Approximate values from a learned model (not first-principles results):

## junction between HgₓMg₁₋ₓSe (x = 0.3125) and ZnₓCd₁₋ₓS (x = 0.8125), strained to Al₀.₁₂₅Ga₀.₈₇₅P (001)
ML-HSE06+SOC results
predicted band gap of Hg₀.₃₁₂₅Mg₀.₆₈₇₅Se: 1.7 eV

## junction between magnesium telluride and Zn₀.₃₇₅Cd₀.₅₆₂₅Mg₀.₀₆₂₅Te, strained to CdTe (001)
ML-HSE06+SOC results
predicted band gap of MgTe: 2.9 eV